Rough figures, taken from calculations and perturbed at random

formula, space group, system, functional, remark, result
Ta, Im-3m, "W migration by the vacancy mechanism, bcc, on Ta's site, paired with a vacancy of Ta", approximate r2SCAN, -, hopping barrier for long-range diffusion (in all three dimensions) 1.45 eV
zinc-blende ZnS, -, Cl occupying one S site in the first coordination shell of a vacancy on the S sublattice, approximate HSE06, -, association energy for Cl_S(+1) + v_S(0) → Cl_S–v_S(+1) 0.07 eV
wurtzite GaN, P63mc, Fe_Ga-O_N complex, approximate HSE06, -, energy gain upon Fe_Ga(-1) + O_N(+1) → Fe_Ga–O_N(0) 0.91 eV
zinc-blende SiGe, -, "As on Si's site next to a vacancy of Si, an ordered alloy", approximate HSE06, As_Si–v_Si(-2) can rearrange into a lower defect; As_Si–v_Si(-3) can rearrange into a lower defect, ε(-2/-3) referenced to the valence band edge 0.48 eV
rutile SnO2, -, vacancy on the O sublattice in the first coordination shell of a vacant O site, approximate HSE06, at or just beyond a band edge in HSE06, transition level above valence band (+2/+1) 3.33 eV
monoclinic HfO2, P21/c, Nb atom occupying a Hf site paired with a vacant O site, approximate HSE06, -, thermodynamic +3/+2 level above the valence band 3.58 eV
θ-Al2O3, -, aluminum vacancy paired with interstitial hydrogen, approximate HSE06, -, location of ε(-1/-2) above the valence band edge 1.86 eV
4H-SiC, -, complex of substitutional Al on the Si sublattice and the C vacancy, approximate HSE06, -, fixed-charge binding energy (q = -2) 0.19 eV